Surrogate-model predictions

We ran estimated HSE06 hybrid DFT on C migration by the vacancy mechanism in ZrO2 (P42/nmc) (tetragonal, on O's site, paired with a vacancy of O, charge 0) and found that its migration barrier is 2.24 eV.
We ran ML-r2SCAN meta-GGA on aluminum diffusing interstitially in hexagonal MoS2 (molybdenum disulfide) (P63/mmc) (bulk 2H, triply positive) and found that its migration barrier is 1.2 eV.
When the calcium–vacancy pair moving on the silicon sublattice in cubic SiC (silicon carbide) (F-43m) (3C, doubly negative) is calculated with ML-r2SCAN meta-GGA, the migration barrier is 4.32 eV.
We ran estimated HSE06 hybrid DFT on Ta migration by the interstitial mechanism in La2O3 (P-3m1) (hexagonal, charge +2) and found that its migration barrier is 1.71 eV.
We ran ML-HSE06 hybrid DFT on iodine diffusing interstitially in cubic GaAs (gallium arsenide) (F-43m) (zinc-blende, singly positive) and found that its migration barrier is 1.2 eV.
We ran surrogate r2SCAN meta-GGA on titanium diffusing interstitially in tetragonal SnO (tin monoxide) (P4/nmm) (tetragonal, net charge 0) and found that its migration barrier is 1.14 eV.
We ran surrogate r2SCAN meta-GGA on Zn migration by the vacancy mechanism in ZrN (Fm-3m) (rock-salt, on Zr's site, paired with a vacancy of Zr) and found that its migration barrier is 3.14 eV.
We ran ML-r2SCAN meta-GGA on Ag migration by the interstitial mechanism in Sc2O3 (Ia-3) (bixbyite, charge 0) and found that its migration barrier is 1.1 eV.